Note: every value here is a machine-learned estimate of the named method's result; none was calculated or measured. Some random noise has been added.

Surrogate HSE06 puts the pairwise binding energy for the nearest-neighbour pair of substitutional Sr on the In site and O occupying one P site in zinc-blende InP (remark: all defects neutral) at 2.3 eV.
Note on the 1NN complex of interstitial N with Cl occupying one O site in rutile SnO2: neutral-pair binding energy (positive when the pair is more stable than its separate neutral parts) with surrogate HSE06 is 1.2 eV.
Modelling the first-neighbour pair formed by one Sc atom in an interstitial position and a single Pt interstitial in litharge-type SnO with surrogate HSE06, one finds that the pairing energy (isolated neutral defects minus neutral pair, positive if bound) is 1.0 eV.
We consider the Au_i defect next to Ba at a site normally held by Zn in wurtzite ZnO, for which the surrogate HSE06 complex binding energy (sum of the two neutral formation energies minus that of the neutral pair) is 0.29 eV.
Q: What is the surrogate HSE06 association energy (energy released on pairing, with all species neutral) for Mn on the Ga sublattice directly beside the H-on-N substitution in wurtzite GaN? A: 0.6 eV.
The pair binding energy for a defect pair in zinc-blende GaP with an empty Ga lattice site next to the Hf interstitial (remark: all defects neutral), according to surrogate HSE06, is 5.3 eV.
The surrogate HSE06 functional places the pairwise binding energy for the V_Al defect with Mn at a site normally held by Al as its nearest neighbour in θ-Al2O3 (remark: all defects neutral) at about 2.66 eV.
If surrogate HSE06 is used for MoS2 (P63/mmc) containing P on the S sublattice and the Se_S substitutional defect as nearest neighbours, the resulting neutral-state binding energy is 0.17 eV.
Note on the 1NN complex of Sr substituting for Mo with a vacancy left by a missing Mo atom in monolayer MoS2: pair dissociation energy (energy needed to split the neutral pair into isolated neutral defects) with surrogate HSE06 is about 1.4 eV.
Within surrogate HSE06, the pair stabilization energy (energy saved by combining two neutral defects into a neutral complex) for the first-neighbour pair formed by a single W interstitial and one Mn atom in an interstitial position in 3C-SiC comes to 2.75 eV.
Within the surrogate HSE06 approximation, the binding energy (drop in energy from two distant neutral defects to one neutral pair) for the nearest-neighbour pair of the F-on-Te substitution and one Mn atom in an interstitial position in CdTe (F-43m) takes the value about 1.0 eV.
This section concerns the S-on-O substitution next to substitutional Pt on the Zn site in crystalline InGaZnO4, with Ga and Zn ordered in rows, whose pair binding energy (energy of the isolated neutral defects minus that of the neutral pair) in surrogate HSE06 is about 0.2 eV.
Entry for the nearest-neighbour configuration of La at a site normally held by Sc and a vacancy left by a missing O atom in Sc2O3 (Ia-3) (remark: all defects neutral): surrogate HSE06 binding energy = about 0.6 eV.
Entry for O substituting for N directly beside N at an interstitial site in Si3N4: surrogate HSE06 neutral binding energy (referenced to the two isolated neutral defects, positive if pairing is favoured) = 3.26 eV.
The entry for the nearest-neighbour configuration of interstitial S and Fe at a site normally held by Sn in SnO (P4/nmm) records the surrogate HSE06 neutral-pair binding energy (positive when the pair is more stable than its separate neutral parts) as 1.1 eV.
